Note: every value here is a machine-learned estimate of the named method's result; none was calculated or measured. Some random noise has been added.

The predicted binding energy (positive if they attract) (between neutral defects) for As on S's site next to Hf on Zn's site in zinc-blende ZnS (F-43m), using surrogate HSE, is 4.3 eV.
For the vacancy-silicon pair (v_As–Si_B) in cubic boron arsenide (F-43m), the binding energy (positive if they attract) (between neutral defects) at the surrogate HSE level of theory is 3.2 eV.
Entry for B on Ti's site next to Be on Ti's site in anatase TiO2 (I41/amd): surrogate HSE binding energy (positive if they attract) (between neutral defects) = 0.5 eV.
Using surrogate HSE, we find that the E_bind (positive if bound) for neutral pair from neutral constituents for an Au–B defect pair (Au_Mo–B_Mo) in 2H-MoS2 is 1.1 eV.
Entry for Si on N's site next to interstitial N in BN (F-43m): surrogate HSE E$_{b}$ (energy released on pairing) for neutral pair from neutral constituents = 3.7 eV.
